Wherever a method is named below, the value is a machine-learned estimate of what it would give, not a calculation or measurement. Some random noise has been added.

We report the ML-r²SCAN+rVV10 relaxed work of separation for the interface between Cu(111) and SiO₂(101) (α-cristobalite structure) containing 0.19 ML of sulfur (remark: this method failed a lab check: a work of adhesion's change between two substrates) as 0.4 J/m2.
Going by ML-r²SCAN+rVV10, the relaxed work of separation for Pb(111)/MgO(110) (rock salt type) with 1.29 ML of hydrogen between film and substrate (remark: this method failed a lab check: a work of adhesion's change between two substrates) should be about 0.68 J/m2.
For Ru(0001) on YVO₄(100) (zircon type) with 9.0 atoms/nm² of fluorine trapped beneath the film (remark: this method failed a lab check: a work of adhesion's change between two substrates), the ML-r²SCAN+rVV10 relaxed work of adhesion is 1.6 J/m2.
In the case of the Cu(001)/SnO(001) (litharge type) boundary decorated with aluminum at 3.5 atoms per nm² (remark: this method failed a lab check: a work of adhesion's change between two substrates), the interfacial work of separation from ML-r²SCAN+rVV10 is 1.1 J/m2.
In ML-r2SCAN meta-GGA, the relaxed separation energy per unit area associated with an overlayer of Ir(111) on Ta₂O₅(111) (B-type pentoxide type) with 0.25 ML of sulfur at the buried interface (remark: not checked against measurements) is 0.07 J/m2.
Method: ML-r²SCAN+rVV10; property: relaxed work of separation; structure: a layer of Cu(001) on a substrate of TiSi-terminated Ti₅Si₃(101̄1) (Mn5Si3 type) with oxygen at 2.5 atoms per nm² sandwiched between them (remark: this method has passed no lab check, and failed one on pairs that react); value: 2.6 J/m2.
[ML-r²SCAN+rVV10] The work of separation after relaxation for RuAl(110) bonded to RuB₂(210) (ruthenium diboride type) with 12.8 atoms/nm² of nitrogen in between (remark: this method has passed no lab check, and failed one on pairs that react) is 2.2 J/m2.
The ML-r2SCAN meta-GGA value of the relaxed work of separation for the W(110)/WSi₂(101) (molybdenum disilicide type) boundary decorated with a sheet density of 1.2e15 magnesium atoms per cm² (remark: not checked against measurements) is 2.2 J/m2.
For a system consisting of Sn(100) on TaN(001) (rock salt structure) with hydrogen at an areal density of 6.2 nm^-2 between them (remark: this method has passed no lab check, and failed one on pairs that react), the ML-r²SCAN+rVV10 film-substrate work of separation (including relaxation, with the impurity remaining on the surface where it is more stable) is 1.0 J/m2.
With exchange and correlation described by ML-r²SCAN+rVV10, the relaxed work of separation (impurity left on the energetically preferred surface) for Zr-terminated Zr₂SnC(0001) (211 MAX type) covered first with 8.7 atoms/nm² of hydrogen and then with Tl(0001) (remark: this method has passed no lab check, and failed one on pairs that react) is about 1.0 J/m2.
With ML-r2SCAN meta-GGA, the relaxed interfacial work of separation for Ga(010)/SiC(112̄0) (4H structure) with magnesium impurities at 6.5e14 cm⁻² between film and substrate (remark: not checked against measurements) is 1.7 J/m2.
For the interface between Ag(111) and ZrN(001) (rock salt type) containing 8.6e14 atoms/cm² of hydrogen (remark: not checked against measurements), the relaxed interfacial work of separation expected from ML-r2SCAN meta-GGA is about 1.2 J/m2.
Within the ML-r2SCAN meta-GGA approximation, the work of separation (relaxed, with the impurity staying on whichever surface gives the lower energy) for Cu(111) on B-terminated ReB₂(0001) (rhenium diboride type) with a sheet density of 9.8e14 chlorine atoms per cm² between them (remark: not checked against measurements) takes the value 0.48 J/m2.
Evaluating the film-substrate work of separation (including relaxation, with the impurity remaining on the surface where it is more stable) for La(111) bonded to Hf-terminated HfB₂(0001) (aluminium diboride type) with chromium at 0.67 monolayer coverage in between (remark: this method has passed no lab check, and failed one on pairs that react) with ML-r²SCAN+rVV10 gives 2.8 J/m2.
In ML-r²SCAN+rVV10, the impurity-modified work of separation associated with the Ni(001)-on-TiO2-terminated BaTiO₃(001) (cubic perovskite type) interface carrying 2.5 atoms of boron per square nanometre (remark: this method failed a lab check: a work of adhesion's change between two substrates) is about 2.34 J/m2.
